Surrogate-model predictions

Task: estimate the surrogate r²SCAN+rVV10 result for Ag2ZnSiS4 (010) with a Cu2CdSiS4 (010) overlayer.
Answer: work of separation (WoS) 0.8 J/m^2

Task: estimate the surrogate r²SCAN+rVV10 result for Y2Ti2O7 (100) with a LuMg (100) overlayer (remark: this method failed a lab check: work of separation).
Answer: work of separation (WoS) 2.3 J/m^2